Estimates for ideal, clean interfaces

interface between Ta (110) and TiO2-terminated BaTiO₃ (001) (cubic perovskite type)
functional: ML-predicted r2SCAN+rVV10
remark: this method failed a lab check: a work of adhesion's change between two substrates
work of separation: 3.13 J/m²

Fm-3m Mg2Ge(110) on R-3m CaCN2(01-12)
functional: ML-predicted r2SCAN+rVV10
work of separation: 0.65 J/m²

BaO₂ (001)/SrS (100) interface
functional: ML-predicted r2SCAN+rVV10
work of separation: 0.41 J/m²

P42/mnm RuO2(100) on Pm-3m HoHg(110)
functional: ML-predicted r2SCAN+rVV10
work of separation: 3.98 J/m²

LaMg (111)/Ta₂C (011̄1) interface
functional: ML-predicted r2SCAN+rVV10
work of separation: 2.41 J/m²

Fe(110) on PtSi(011) (MnP structure)
functional: ML-predicted r2SCAN+rVV10
remark: this method has passed no lab check, and failed one on pairs that react
work of separation: 3.36 J/m²

Pt₃Ge₂ (100)/LiI (110) interface
functional: ML-predicted r2SCAN+rVV10
remark: this method failed a lab check: work of separation
work of separation: 0.92 J/m²

Ag (110)/KBr (100) interface
functional: ML-predicted r2SCAN+rVV10
remark: this method failed a lab check: work of separation
work of separation: 0.38 J/m²

Li (111)/Ti₅Si₃ (0001) interface
functional: ML-predicted r2SCAN+rVV10
work of separation: 1.88 J/m²

Ta₂C (101̄0)/FeCo (110) interface
functional: ML-predicted r2SCAN+rVV10
work of separation: 5.25 J/m²

Ag₂SiS₃ (001)/ScPtSb (100) interface
functional: ML-predicted r2SCAN+rVV10
work of separation: 1.41 J/m²

CoGe₂ (111)/CsPbCl₃ (110) interface
functional: ML-predicted r2SCAN+rVV10
remark: this method failed a lab check: work of separation
work of separation: 0.38 J/m²

TiTe₂ (0001)/Li₂Se (111) interface
functional: ML-predicted r2SCAN+rVV10
remark: this method failed a lab check: work of separation
work of separation: 0.28 J/m²

Al (100)/LaZn₅ (101̄0) interface
functional: ML-predicted r2SCAN+rVV10
work of separation: 2.34 J/m²

GaSb (110)/CoSb₃ (110) interface
functional: ML-predicted r2SCAN+rVV10
work of separation: 1.25 J/m²

ScPt₃ (110)/MgMoN₂ (0001) interface
functional: ML-predicted r2SCAN+rVV10
remark: this method failed a lab check: work of separation
work of separation: 2.95 J/m²